Neural-network predictions for materials that may not exist (not calculations)

Bi2Ti (10-12) surface [P6/mmm] by ML-r²SCAN -> surface formation energy 0.5 J m-2
NiPd9Zn2 (100) surface [P4/mmm] by ML-LDA -> surface formation energy 1.9 J m-2
FeNi4Rh4 [I4/mmm], (211) surface by ML-r²SCAN -> surface formation energy 2.4 J m-2
Na5Au2Tl5 (111) surface [C2/m] by ML-r²SCAN -> surface formation energy 0.4 J m-2
TiB2 (10-11) surface [P6/mmm] by ML-r²SCAN -> surface formation energy 3.3 J m-2
Nb3Pd7 [Cmmm], (001) surface by ML-r²SCAN -> surface formation energy 1.9 J m-2
Fe2TeO4 (101) surface [P4_122] by ML-r2SCAN+U -> surface formation energy 0.5 J m-2
Nb3Mn3C (11-23) surface [R3] by ML-r²SCAN -> surface formation energy 2.4 J m-2
Be3AlAsS3 [Pmn21], (120) surface by ML-r²SCAN -> surface formation energy 0.6 J m-2
NbAu2Zn3 (001) surface [P4/mmm] by ML-r²SCAN -> surface formation energy 1.2 J m-2
Pd2ZrY [I4/mmm], (100) surface by ML-r²SCAN -> surface formation energy 1.4 J m-2
Rb3U4O12 [Im-3m], (111) surface by ML-r²SCAN -> surface formation energy 0.8 J m-2